1. ZnSeO3·5H2O (space group Cm): ML-HSE estimated bandgap energy 6.1 eV
2. Zr2CoBa2O7 (space group P-42_1m), interstitial Ba diffusion, ion charge: 2, path: the easiest: ML-r2SCAN+U on a learned potential's paths barrier height for migration 0.8 eV